A fitted model's guesses for possibly hypothetical materials (not simulated directly)

With ML-r²SCAN+rVV10, we obtain for amorphous P36.3O9.6N54.1 (remark: a learned potential made the glass) a density of 3.0 g/cm³.
Calculations on amorphous germanium boron tantalum zirconium oxide (Ge0.32B0.32Ta0.18Zr0.18O1.93) with ML-r²SCAN+rVV10 (remark: a learned potential made the glass) yield a density of 4.4 g/cm³.
Calculations on amorphous Te-Ga-Ge (33 at.% Ga and 17 at.% Ge, balance Te) with ML-r²SCAN+rVV10 (remark: a learned potential made the glass) yield a density of 5.4 g/cm³.
With ML-r²SCAN+rVV10, we obtain for amorphous barium lanthanum oxide (Ba0.51La0.49O1.245) (remark: a learned potential made the glass) a density of 5.7 g/cm³.
Calculations on amorphous Se-Ta-Te (28 at.% Ta and 18 at.% Te, balance Se) with ML-r²SCAN+rVV10 (remark: a learned potential made the glass) yield a density of 7.0 g/cm³.
Calculations on amorphous Si39B32Al29 oxide with ML-r²SCAN+rVV10 (remark: a learned potential made the glass) yield a density of 2.2 g/cm³.
Calculations on amorphous N64Si36 oxide with ML-r²SCAN+rVV10 (remark: a learned potential made the glass) yield a density of 2.9 g/cm³.
Calculations on amorphous Mo75Sr25 oxide with ML-r²SCAN+rVV10 (remark: a learned potential made the glass) yield a density of 4.8 g/cm³.
With ML-r²SCAN+rVV10, we obtain for amorphous Hf40La32Al28 oxynitride with 42% N (remark: a learned potential made the glass) a density of 7.0 g/cm³.
Calculations on amorphous Ge28S48Se24 with ML-r²SCAN+rVV10 (remark: a learned potential made the glass) yield a density of 3.1 g/cm³.
Calculations on amorphous Ti-B-Al-Co (13 at.% B, 4 at.% Al and 4 at.% Co, balance Ti) with ML-r²SCAN (remark: a learned potential made the glass) yield a density of 4.6 g/cm³.
With ML-r²SCAN+rVV10, we obtain for amorphous Zr20.2Hf15.8O48N16 (remark: a learned potential made the glass) a density of 7.5 g/cm³.
With ML-r²SCAN+rVV10, we obtain for amorphous Sb28Te68S4 (remark: a learned potential made the glass) a density of 5.8 g/cm³.
Calculations on amorphous hafnium scandium lutetium oxide (Hf0.54Sc0.3Lu0.16O1.77) with ML-r²SCAN+rVV10 (remark: a learned potential made the glass) yield a density of 8.0 g/cm³.
Calculations on amorphous indium gallium tin hafnium oxide (In0.44Ga0.25Sn0.22Hf0.09O1.655) with ML-r²SCAN+rVV10 (remark: a learned potential made the glass) yield a density of 6.7 g/cm³.
Calculations on amorphous tantalum phosphorus zirconium oxide (Ta0.53P0.31Zr0.16O2.42) with ML-r²SCAN+rVV10 (remark: a learned potential made the glass) yield a density of 5.6 g/cm³.
Calculations on amorphous IZO (Zn:In = 86:14) with ML-r²SCAN+rVV10 (remark: a learned potential made the glass) yield a density of 5.8 g/cm³.
Calculations on amorphous S-Ge-Te-As (33 at.% Ge, 24 at.% Te and 4 at.% As, balance S) with ML-r²SCAN+rVV10 (remark: a learned potential made the glass) yield a density of 4.0 g/cm³.
With ML-r²SCAN+rVV10, we obtain for amorphous boron silicon magnesium oxide (B0.75Si0.14Mg0.11O1.515) (remark: a learned potential made the glass) a density of 2.0 g/cm³.
With ML-r²SCAN+rVV10, we obtain for amorphous Ti50Hf34Ge16 oxide (remark: a learned potential made the glass) a density of 5.9 g/cm³.
Calculations on amorphous hafnium germanium niobium silicon oxide (Hf0.4Ge0.27Nb0.21Si0.12O2.105) with ML-r²SCAN+rVV10 (remark: a learned potential made the glass) yield a density of 5.8 g/cm³.
Calculations on amorphous Te-S-As (6 at.% S and 5 at.% As, balance Te) with ML-r²SCAN+rVV10 (remark: a learned potential made the glass) yield a density of 5.6 g/cm³.
Calculations on amorphous Ni-B-Nb (38 at.% B and 7 at.% Nb, balance Ni) with ML-r²SCAN (remark: a learned potential made the glass) yield a density of 7.7 g/cm³.
With ML-r²SCAN, we obtain for amorphous Co-Si-P (13 at.% Si and 6 at.% P, balance Co) (remark: a learned potential made the glass) a density of 8.1 g/cm³.
With ML-r²SCAN, we obtain for amorphous Fe-B (36 at.% B, balance Fe) (remark: a learned potential made the glass) a density of 7.0 g/cm³.
With ML-r²SCAN, we obtain for amorphous Co-Zr-B (25 at.% Zr and 13 at.% B, balance Co) (remark: a learned potential made the glass) a density of 7.8 g/cm³.
Calculations on amorphous In82Ti12Ga6 oxide with ML-r²SCAN+rVV10 (remark: a learned potential made the glass) yield a density of 6.5 g/cm³.
With ML-r²SCAN, we obtain for amorphous Hf-Zr-Mn (17 at.% Zr and 17 at.% Mn, balance Hf) (remark: a learned potential made the glass) a density of 11.7 g/cm³.
Calculations on amorphous Ba-La-O (cation ratio Ba:La = 80:20) with ML-r²SCAN+rVV10 (remark: a learned potential made the glass) yield a density of 5.6 g/cm³.
Calculations on amorphous tin gallium indium magnesium oxide (Sn0.6Ga0.18In0.13Mg0.09O1.755) with ML-r²SCAN+rVV10 (remark: a learned potential made the glass) yield a density of 6.2 g/cm³.
Calculations on amorphous Si26.7Mg17O28.1N28.1 with ML-r²SCAN+rVV10 (remark: a learned potential made the glass) yield a density of 2.9 g/cm³.
With ML-r²SCAN+rVV10, we obtain for amorphous Ti-Lu-O (cation ratio Ti:Lu = 81:19) (remark: a learned potential made the glass) a density of 5.1 g/cm³.